ML estimates for possibly hypothetical materials (not calculations):

Formula  Space group  Method  Surface energy [J/m²]
MnGa (100) surface  Pmma, no. 51  ML-LDA  1.8